Estimates, from a fitted model

CsLaSe2 | ML-estimated band gap | 3.22 electron volts